| formula | space group | case | method | remark | result |
|---|---|---|---|---|---|
| Ge2BSb | I-42d | - | ML-r²SCAN | - | estimated energy band gap 0.00 eV |
| (110)-oriented intermetallic Mn2RhAu surface | Pmmm | - | ML-r²SCAN | - | r²SCAN adsorption energy of O -0.35 eV |
| magnesium niobium lead oxide Mg3Nb2Pb3O14 | P-3m1 | - | ML-r²SCAN | - | K_0 147 GPa |
| radium platinum sulfide Ra3PtS2 | Fm-3m | - | ML-r2SCAN+rVV10 | without LO-TO splitting | ω_max(Γ) 179 cm^-1 |
| Fe3BiN4 | P-43m | Bi on Fe's site, in the growth that favours it most | ML-r2SCAN+rVV10 with HSE06 band edges | further charges may be stable | defect formation energy at mid-gap 2.16 eV |
| CoGa3 on β-Ga2O3(-201) | - | - | ML-r²SCAN | - | interface energy E_int 1.05 J/m² |
| monolayer SnS on WSi2(110) | - | - | ML-r2SCAN+rVV10 with HSE06 band edges | this method failed a lab check | electron Schottky barrier 0.79 eV |
| Sr4B2HfWO12 | P4/m | (110) surface | ML-r²SCAN | - | surface energy per unit area 1.08 J/m² |